Estimates, from a fitted model

# ML-estimated volume per atom [Å³]
K2SrH2S2O9: 13.3
Cu2SnO3F2: 11.8
Eu2Ge2O7: 13.5
Mn10Ge16B6O51: 11.3
Cu4S3C2Br4: 22
RbGd(SO4)2: 13.8
AlH3CSO7 (P41): 9.8
Y4Ti(SO)4: 17.4
Li2Sb2SO4F6: 14.0
H8RhN2F5: 8.3
KCu3As3O8F6: 13.2
Na2VAgSe4: 26
Ba0.06ZnSn0.94Sb2: 31
AlTiGe: 16.1
ordered K0.5Na0.5NiF3: 12.4
Li2Sn0.3Si0.7TeO6: 10.5